Machine-learning estimates, not calculations

trigonal Te(101̄0) on trigonal Mg₃Nb₆O₁₁(011̄2) / ML-r²SCAN+rVV10 / work of separation 1.47 J/m²
P-6m2 WC(10-11) on P21/c NdCuS2(001) / ML-r²SCAN+rVV10 (remark: this method failed a lab check: work of separation) / work of separation 2.01 J/m²
cubic ScAl₃(110) on tetragonal CuInS₂(101) / ML-r²SCAN+rVV10 (remark: this method failed a lab check: work of separation) / work of separation 1.7 J/m²
hexagonal Ti(101̄1) on hexagonal MoN(101̄0) / ML-r²SCAN+rVV10 / work of separation 5.07 J/m²
trigonal TiTe₂(0001) on zircon-type HfSiO₄(101) / ML-r²SCAN+rVV10 (remark: this method failed a lab check: work of separation) / work of separation 0.47 J/m²
hexagonal AlB₂(101̄1) on bcc V(100) / ML-r²SCAN+rVV10 / work of separation 4.61 J/m²
Fm-3m TaN(100) on Pnnm OsAs2(101) / ML-r²SCAN+rVV10 (remark: this method failed a lab check: work of separation) / work of separation 2.95 J/m²
orthorhombic LaYO₃(100) on rhombohedral GeTe(112̄0) / ML-r²SCAN+rVV10 / work of separation 1.11 J/m²